Estimates only: a machine-learned model predicted what each named method would give, and no value below is a calculation or measurement. Some random noise has been added.

We consider a complex of C in an interstitial position and Si-site Li in zincblende SiGe (compositionally ordered alloy), for which the ML-predicted HSE06 binding energy (positive if they attract) (between neutral defects) is about 2.05 eV.
Note that the ML-predicted HSE06 binding energy (neutral defects, positive = bound) for the P–Pd complex (P_Sn–Pd_i) in rutile stannic oxide is 2.40 eV.
[ML-predicted HSE06] The E$_b$ for neutral pair from neutral constituents (energy released on pairing) for the germanium–ruthenium complex (Ge$_{\mathrm{Si}}$–Ru$_{\mathrm{i}}$) in elemental silicon-I is 0.34 eV.
The short answer is that the ML-predicted HSE06 binding energy (separated minus paired, all defects neutral) for Cl at a site normally held by Se immediately neighbouring an added Na atom on top of the layer in 1L WSe$_{2}$ is 0.64 eV.
For the defect in Ge made by adding interstitial Ru to the vacancy-centred Si2V cluster (remark: all defects neutral), the ML-predicted HSE06 binding energy of the added interstitial is 4.8 eV.
Turning to the F–B complex (F_C–B_i) in cubic C (Fd-3m), the ML-predicted HSE06 pairing energy (> 0 is attractive) for neutral defects amounts to about 9.08 eV.
Checked the ML-predicted r²SCAN interface segregation energy for P on a host lattice site at an interface site in the Pd$_{5}$B$_{2}$/Ge(111) stack (remark: an idealized interface) and got about -1.27 eV.
Modelling the La$_{2}$O$_{3}$/Ge(001) interface with interstitial Ni (remark: an idealized interface; a learned potential made the glass) with ML-predicted r²SCAN, one finds that the interfacial segregation energy is -1.0 eV.
Turning to the Mo(110)/CrB-structured NbB(010) interface after the addition of 7.2 atoms of Cl per square nanometre (remark: not checked against measurements), the ML-predicted r²SCAN interfacial work of separation (both surfaces relaxed, impurity retained by the one that binds it more strongly) amounts to 0.5 J m-2.
